Within ML-r2SCAN, monoclinic Sr8Ca6As6Pd31 (space group Pc, No. 7) is found to have a reflectivity (450 nm) of 47.2 %.
Within ML-r2SCAN, HfAlIn3 (space group P21/m) is found to have a reflectivity (450 nm) of 64.1 %.
Within ML-r2SCAN, tetragonal Hf4Zr2Sn2PtN6 (space group P-4m2, No. 115) is found to have a reflectivity (450 nm) of 40.3 %.
Within ML-r2SCAN+rVV10, monoclinic SrZn2Bi (space group P21/m, No. 11) is found to have a reflectivity (450 nm) of 52.4 %.
Within ML-r2SCAN, Ta4Hf2V5 (space group P-1) is found to have a reflectivity (450 nm) of 53.9 %.
Within ML-r2SCAN+rVV10, hexagonal BaSrZnBi2Au (space group P-6m2, No. 187) is found to have a reflectivity (450 nm) of 45.7 %.
monoclinic Cu2AgZn2Fe2 (space group C2/m, No. 12) was studied in ML-r2SCAN, where its reflectivity (450 nm) equals 55.5 %.
Within ML-r2SCAN, tetragonal VNi2Cr5 (space group I4/mmm, No. 139) is found to have a reflectivity (450 nm) of 57.4 %.
Within ML-r2SCAN, orthorhombic La4YMg5 (space group Pmm2, No. 25) is found to have a reflectivity (450 nm) of 59.7 %.
orthorhombic Sr3CaSc (space group Ima2, No. 46) was studied in ML-r2SCAN, where its reflectivity (450 nm) equals 56.2 %.
Within ML-r2SCAN, orthorhombic In6Ag5P3Pb3 (space group Fmmm, No. 69) is found to have a reflectivity (450 nm) of 62.8 %.
tetragonal Ni6AsSe2 (space group I4mm, No. 107) was studied in ML-r2SCAN, where its reflectivity (450 nm) equals 45.1 %.